Estimated by a model fitted to DFT

| crystal | symmetry | case | functional | remark | result |
|---|---|---|---|---|---|
| germanium | - | Cd on interstitial sites, q = +2 | ML-predicted r2SCAN | - | migration enthalpy 0.4 eV |
| HfO2 | Pca21 | complex of In replacing a Hf atom and In in place of one Hf atom | estimated HSE06 | shallow levels aren't counted | E_C − ε(0/-2) 4.97 eV |
| monoclinic ZrO2 | P21/c | F on O's site next to interstitial Li | ML-HSE06 | - | fixed-charge binding energy for F_O(+1) + Li_i(+1) → F_O–Li_i(+2) -0.15 eV |
| diamond cubic Si | Fd-3m | Ag_Si-Zn_Si pair | surrogate HSE06 | - | complex binding energy, Ag_Si(0) + Zn_Si(0) → Ag_Si–Zn_Si(0) 1.8 eV |